Output of a DFT surrogate for possibly hypothetical materials

compound & symmetry & functional & remark & ω_max(Γ) [1/cm] \\
\hline
Ta2CuLiO6 & R3 & ML-r2SCAN & without LO-TO splitting & 863 \\
Pt3ZnO8 & R-3m & ML-r2SCAN+rVV10 & without LO-TO splitting & 608 \\
Re2FeTi3B4S3O9 & P-1 & ML-r2SCAN & without LO-TO splitting & 1361 \\
NaLiSmAgS5 & I41md & ML-r2SCAN+rVV10 & without LO-TO splitting & 459 \\
CdNa4Br6 & P4/mnc & ML-r2SCAN+rVV10 & without LO-TO splitting & 201 \\
TiZr2Se6 & C2/m & ML-r2SCAN+rVV10 & without LO-TO splitting & 269 \\
melilite-type Be2Nd2SiO7 & - & ML-r2SCAN & without LO-TO splitting & 1014 \\
NdTaO4 & P21/c & ML-r2SCAN & without LO-TO splitting & 863 \\
Ga3InBa2Te4Se4 & C2/c & ML-r2SCAN+rVV10 & without LO-TO splitting & 263 \\
MnCs2P2O6Br2 & Cmm2 & ML-r2SCAN+U & without LO-TO splitting & 1220 \\
Pd4Sn3Ca2Ba3 & Pm & ML-r2SCAN & without LO-TO splitting & 196 \\
Mn2Mg3LaGeO9 & P21 & ML-r2SCAN+U & without LO-TO splitting & 717 \\
cryolite-type MnNa3F6 & - & ML-r2SCAN+U & without LO-TO splitting & 562 \\
CuZnSi3P & Pnna & ML-r2SCAN & without LO-TO splitting & 484 \\
Sn2VAlGdO7 & P63 & ML-r2SCAN & without LO-TO splitting & 851 \\
InCdCsTe3 & Cmcm & ML-r2SCAN & without LO-TO splitting & 177 \\